Estimated by a model fitted to DFT

compound	method	work of separation [J/m²]
R-3m Bi4Se3(0001) on Fd-3m YPt2(100)	ML-predicted r²SCAN+rVV10	1.65
ZrTe(11-20) [P-6m2] on top of Zr5Al3C(10-11) [P63/mcm]	ML-predicted r²SCAN+rVV10	2.28